We used a machine-learned model to estimate what the named method would give for every value below; these are not calculations or measurements. Some random noise has been added.

What does estimated r2SCAN give for the bulk-to-interface segregation energy of VGe2 (CrSi2 type) on Ge (110) with Bi on the Ge sublattice at the interface (remark: an idealized interface)? about -1.3 eV.
Estimated r2SCAN puts the segregation energy (negative when the best interface site is more stable than a site inside the semiconductor) for one Mo atom in an interstitial position sitting between the PdSi film and the Si (110) surface (remark: an idealized interface) at about -1.7 eV.
Estimated r2SCAN | substitutional As on the Ge site at the Ti2Pd (relaxed from COD 1522585)/Ge (111) interface (remark: an idealized interface) | bulk-to-interface segregation energy | -1.35 eV
With estimated r2SCAN, the energy of segregation (dopant at the optimal interface site minus dopant in the semiconductor) for the VN (rock salt)/Si (100) interface with a substitutional Zn atom (remark: an idealized interface) is about -1.01 eV.
For the Li_i defect at the buried interface of a-In0.8Nb0.2O1.7-covered Si (100) (remark: an idealized interface; a learned potential made the glass), we find the estimated r2SCAN segregation energy (minimum dopant energy over interface sites minus its energy within the semiconductor) to be about -2.4 eV.
Method: estimated r2SCAN; property: interface segregation energy (referenced to the dopant inside the semiconductor, negative if the best interface site attracts it); structure: Mo at an interstitial site at the boundary between SiGe (100) and a film of RhSi (FeSi type) (remark: an idealized interface); value: -2.06 eV.
For the bulk-to-interface segregation energy for W at an interstitial site at the buried interface of Ru-covered Si (110) (remark: an idealized interface), the estimated r2SCAN value is -3.4 eV.
Going by estimated r2SCAN, the interfacial dopant segregation energy for Mg (hcp) on SiGe (100) with As occupying one Si site at the interface (remark: an idealized interface) should be about -3.2 eV.
In the estimated r2SCAN description of Mg occupying one Ge site at the junction of Mo (bcc) and Ge (110) (remark: an idealized interface), the solute segregation energy (energy with the dopant at its preferred interface site less that with it in the semiconductor) is -2.58 eV.
Within the estimated r2SCAN approximation, the dopant segregation energy (positive if the dopant prefers the semiconductor interior to every interface site) for an interface between a-Al2Mg2O5 and Si (100) containing interstitial Pt (remark: an idealized interface; a learned potential made the glass) takes the value -1.31 eV.
For the S interstitial at the interface of YRh5 on Si (110) (remark: an idealized interface), the minimum segregation energy (interface minus semiconductor interior, at the most favourable site) expected from estimated r2SCAN is -2.7 eV.
